Properties predicted by machine learning for materials that may not exist (not simulated directly)

[ML-r2SCAN] W₃Os in contact with amorphous ZrO₂ (remark: a learned potential made the glass): unrelaxed work of separation = 3.22 J/m²
[ML-r2SCAN] Sb3Si on amorphous SiO2 (remark: a learned potential made the glass): unrelaxed work of separation = 0.09 J/m²
[ML-r2SCAN] crystalline HfMo in contact with amorphous Al₂O₃, interfacial oxygen 4.5 nm⁻² (remark: a learned potential made the glass): unrelaxed work of separation = 2.90 J/m²
[ML-r2SCAN] Pt₃La in contact with amorphous SiO₂ (remark: a learned potential made the glass): unrelaxed work of separation = 1.22 J/m²
[ML-r2SCAN] Pt₃Co in contact with amorphous SiO₂ (remark: a learned potential made the glass): unrelaxed work of separation = 0.49 J/m²
[ML-r2SCAN] crystalline TaAuC₂ in contact with amorphous HfSiO₄, interfacial oxygen 7 nm⁻² (remark: a learned potential made the glass): unrelaxed work of separation = 1.48 J/m²
[ML-r2SCAN] BiGa on amorphous Al2O3 (remark: a learned potential made the glass): unrelaxed work of separation = 0.43 J/m²
[ML-r2SCAN] Co3Ru on amorphous HfO2 (remark: a learned potential made the glass): unrelaxed work of separation = 2.06 J/m²
[ML-r2SCAN] crystalline Nb₃W in contact with amorphous HfO₂, interfacial oxygen 4.5 nm⁻² (remark: a learned potential made the glass): unrelaxed work of separation = 3.28 J/m²
[ML-r2SCAN] crystalline WN in contact with amorphous HfO₂, interfacial oxygen 4.5 nm⁻² (remark: a learned potential made the glass): unrelaxed work of separation = 4.12 J/m²
[ML-r2SCAN] PtTl on amorphous Al2O3 (remark: a learned potential made the glass): unrelaxed work of separation = 0.34 J/m²
[ML-r2SCAN] crystalline TaW in contact with amorphous ZrO₂ (remark: a learned potential made the glass): unrelaxed work of separation = 3.58 J/m²